RbEr2GaCu3Se6 (space group P63/m), Cu migration by the vacancy mechanism, charge: 1, path: the easiest by ML-HSE06 on a learned potential's paths → migration energy barrier 0.71 eV
orthorhombic Zn (space group Pmmn), Zn<sub>i</sub> diffusion, path: the easiest by ML-r²SCAN on a learned potential's paths → migration energy barrier 0.01 eV
trigonal Na<sub>6</sub>OTe<sub>2</sub> (space group P-3m1), V<sub>O</sub> migration, ion charge: -2, path: the easiest by ML-HSE06 on a learned potential's paths → migration energy barrier 1.63 eV
monoclinic PdGeO<sub>4</sub> (space group P2/m), Ge<sub>i</sub> diffusion, ion charge: 2, path: the easiest by ML-r²SCAN on a learned potential's paths → migration energy barrier 1.24 eV
hexagonal TmIrSn (space group P-62m), Ir<sub>i</sub> diffusion, path: the easiest by ML-r²SCAN on a learned potential's paths → migration energy barrier 0.68 eV
trigonal Hf<sub>7</sub>Zr<sub>8</sub>Nb<sub>2</sub>FeO<sub>37</sub> (space group P3), V<sub>Fe</sub> migration, ion charge: 2, path: the easiest by ML-r²SCAN on a learned potential's paths → migration energy barrier 2.58 eV
tetragonal Co<sub>7</sub>ZnAs<sub>2</sub> (space group I4/mmm), Co<sub>i</sub> diffusion, path: the easiest by ML-r²SCAN on a learned potential's paths → migration energy barrier 0.61 eV
orthorhombic LuB<sub>4</sub> (space group Pnma), V<sub>Lu</sub> migration, path: the easiest by ML-r²SCAN on a learned potential's paths → migration energy barrier 3.19 eV
triclinic C<sub>17</sub>H<sub>16</sub>ClN<sub>2</sub>O<sub>2</sub>P (space group P-1), V<sub>O</sub> migration, ion charge: -2, path: the easiest by ML-HSE06 on a learned potential's paths → migration energy barrier 1.23 eV
trigonal La<sub>4</sub>O<sub>5</sub>Te (space group P-3m1), Te<sub>i</sub> diffusion, ion charge: 3, path: the easiest by ML-r²SCAN on a learned potential's paths → migration energy barrier 0.47 eV
hexagonal Ba<sub>3</sub>SrPa<sub>2</sub>O<sub>9</sub> (space group P6<sub>3</sub>/mmc), Ba<sub>i</sub> diffusion, ion charge: 2, path: the easiest by ML-HSE06 on a learned potential's paths → migration energy barrier 0.62 eV
CaS (space group Fm-3m), Ca migration by the interstitial mechanism, charge: 2, path: the easiest by ML-HSE06 on a learned potential's paths → migration energy barrier 0.97 eV